ML estimates for possibly hypothetical materials:

We ran ML-r2SCAN+U+rVV10 on trigonal cesium lithium vanadium chloride (Cs2LiVCl6) (P-3m1, trigonal) and found that its electron effective mass m* is 13.4 m_e.
When monoclinic cesium gallium telluride (Cs3GaTe3) (C2/m, monoclinic) is calculated with ML-r2SCAN+rVV10, the modulus of rigidity (G) is 5.4 GPa.
We ran ML-r2SCAN, quasi-harmonic to first order on monoclinic barium scandium titanium oxide (Ba3Sc10TiO20) (C2/m, monoclinic) and found that its r2SCAN-calculated average linear thermal expansivity at T = 300 K is 8.7 ×10⁻⁶ K⁻¹.
When cubic rubidium bromide (Fm-3m, cubic) is calculated with ML-r2SCAN+rVV10, the predicted bandgap is 4.91 eV.
When C2/c Ba2ZnO3(010) on P212121 Ag2SiO3(001) is calculated with ML-r2SCAN+rVV10 with HSE06 band edges, the valence band offset (Ba2ZnO3 relative to Ag2SiO3) is 0.21 eV.
When a neutral Ge vacancy in orthorhombic Ca3Ge2O7 (Cmc21, orthorhombic) (Ge-rich regime) is calculated with ML-r²SCAN, the E_f is 9.30 eV.
When tetragonal lanthanum actinium aluminum oxide (LaAc3Al4O12) (P4/mmm, tetragonal) is calculated with ML-HSE06, the predicted bandgap is 5.20 eV.
When hexagonal BaTa6Ga4 intermetallic (P-6m2, hexagonal) is calculated with ML-r²SCAN, the modulus of rigidity (G) is 56 GPa.
When CuZn(110)/TiO2-terminated BaTiO3(001) is calculated with ML-r2SCAN+rVV10 with HSE06 band edges, the electron barrier height is 0.04 eV.
We ran ML-r²SCAN on B23Fe70Ta7 amorphous alloy (remark: a learned potential made the glass; the modulus is about 15% above a fully relaxed glass's) and found that its Young's modulus of elasticity is 183 GPa.
We ran ML-r2SCAN with HSE06 band edges on Zr incorporated on the Sc sublattice in monoclinic Sc2(Se2O5)(SeO3)2 (C2/c, monoclinic) (remark: further charges may be stable) and found that its (0/1+) thermodynamic transition level above the valence band edge is 3.30 eV.
When the (001) surface of monoclinic ZnZrSi2O7 (C2, monoclinic) (from the bulk band edges) is calculated with ML-r²SCAN, the valence band maximum below the vacuum level is 9.14 eV.
We ran ML-r2SCAN+rVV10 on trigonal Ba2SrYSb4Au4 (P-3m1, trigonal) and found that its K0 is 59 GPa.
When C on N's site in InAlN2 (Pna21) is calculated with ML-r2SCAN with HSE06 band edges (remark: further charges may be stable), the (1−/0) thermodynamic transition level above the valence band edge is 1.43 eV.
When a neutral Mn vacancy in tetragonal manganese nickel oxide (MnNi2O4) (I41/a, tetragonal) (Mn-rich regime) is calculated with ML-r2SCAN+U, the E_f is 7.36 eV.
When Hg0.5Zn0.5S/GaAs on InP(001) is calculated with ML-HSE06+SOC (remark: this method failed a lab check), the valence band offset (Hg0.5Zn0.5S relative to GaAs) is -0.92 eV.
We ran ML-r2SCAN+rVV10 on tetragonal calcium zinc selenide (CaZnSe2) (P-4m2, tetragonal) (remark: without LO-TO splitting) and found that its top zone-centre optical mode is 252 1/cm.
We ran ML-r2SCAN+rVV10 with HSE06 band edges on Lu2Ti2O7(110) (Fd-3m)/RbLuS2(10-14) (R-3m) and found that its valence band offset (Lu2Ti2O7 relative to RbLuS2) is -2.20 eV.
We ran an ML model of the study of adsorption in HSE06 (starting from r2SCAN's structures) on the (110) surface of cubic Ni2Rh intermetallic (Fm-3m, cubic) and found that its energy of hydrogen adsorption with the Heyd–Scuseria–Ernzerhof (HSE06) functional is -0.65 eV.
When the interface of In0.9375Al0.0625As0.9375Sb0.0625 with Ga0.3125Al0.6875Sb, coherently strained to (001)-oriented In0.875Al0.125As is calculated with ML-HSE06+SOC (remark: this method failed a lab check), the valence band offset (In0.9375Al0.0625As0.9375Sb0.0625 relative to Al0.6875Ga0.3125Sb) is -0.34 eV.
We ran ML-r2SCAN with hybrid band edges on an amorphous Sc0.9Sr0.1O1.45 gate dielectric on monolayer MoTe2 (remark: a learned potential made the glass; this method failed a lab check) and found that its conduction band offset (Sc0.9Sr0.1O1.45 relative to MoTe2) is 2.59 eV.
When amorphous Si69Zr21B10 oxide is calculated with ML-r²SCAN (remark: a learned potential made the glass), the static dielectric constant ε0 is 5.68.
When triclinic HgSb2F12 (P-1, triclinic) is calculated with ML-HSE06, the high-frequency dielectric constant is 2.26.
When orthorhombic ordered CaIn0.25Ga1.75 (Pmmm, orthorhombic) is calculated with ML-r²SCAN, the ΔEf is -0.53 eV/atom.